Q: What does ML-hybrid DFT (HSE06) give for SrCa3S4 in Pm, #6?
A: The reflectance below the gap is 0.13.

Q: What does ML-r2SCAN with HSE06 band edges give for PtTe on InAlP2(001) (remark: this method failed a lab check)?
A: The hole barrier is 0.9 eV.

Q: What does ML-r2SCAN+rVV10 and r2SCAN give for YMg3As3 in R-3, #148?
A: The electron polaron mass is 0.9 m_e.

Task: estimate the ML-r2SCAN+rVV10 with HSE06 band edges result for P-3m1 Ta2C(0001) on Cc Cu2SnS3(010) (remark: this method failed a lab check).
Answer: hole barrier 0.8 eV

Q: What does ML-DFT (r2SCAN) give for RbTlSr2TiNb2O10 in Cc, #9?
A: The distance to the next valence band is 0.04 eV.

Task: estimate the ML-DFT (r2SCAN) result for MnPtZn in P63/mmc.
Answer: sunlight absorbed by an opaque piece 35 %

Task: estimate the ML-r2SCAN+U+rVV10 shifted to the HSE06 gap result for Mg2NiF6 in P-31m, #162.
Answer: estimated onset above band gap 0.08 eV

Task: estimate the ML-DFT-PBEsol result for CaPd2Au3 in P6/mmm, #191.
Answer: Young's modulus 123 GPa

Q: What does ML-DFT (r2SCAN) give for Sr3AuSn3 in C2/m?
A: The Young's modulus is 66 GPa.

Q: What does ML-r2SCAN+rVV10 give for fcc Th(111) on top of hexagonal NiSb(10-10), coincidence cell 3?
A: The contact potential is -1.1 eV.

Q: What does ML-r2SCAN+rVV10 give for tetragonal ZnSiAs2(110) on top of trigonal La2O2Se(01-11)?
A: The interface dipole is 1.5 eV.

Q: What does ML-DFT (r2SCAN) give for HfCo2B2 in Fddd, #70?
A: The mean phonon frequency is 350 cm-1.

Q: What does ML-r2SCAN+U give for BaSr2CoO5 in I4/mcm?
A: The bulk over shear modulus is 1.8.

Task: estimate the ML-r2SCAN+U+rVV10 result for CrFeWF10 in P-1, #2.
Answer: net magnetic moment 0.05 μB/atom

Q: What does ML-DFT (r2SCAN) give for GdAlTiO5 in C2/c, #15?
A: The net magnetic moment is 0.00 μB/atom.

Q: What does ML-DFT (r2SCAN) give for CuPo in P63/mmc, #194?
A: The volume is 24 Å³/atom.